## P21/c LaTaO4(001) on F-43m InSb(100), fit 2
ML-r²SCAN+rVV10 with HSE06 band edges results
VBO (film relative to the substrate): -3.8 eV

## F-43m CuI(110) on R-3c Al2O3(01-12)
ML-r²SCAN+rVV10 with HSE06 band edges results
VBO (film relative to the substrate): 3.3 eV

## Fm-3m Xe(100) on P-3m1 SnS2(0001)
ML-r²SCAN+rVV10 with HSE06 band edges results
VBO (film relative to the substrate): -0.7 eV

## Pnma GeS(001) on a F4̄3m AlP(110) substrate
ML-r²SCAN+rVV10 with HSE06 band edges results
VBO (film relative to the substrate): 0.6 eV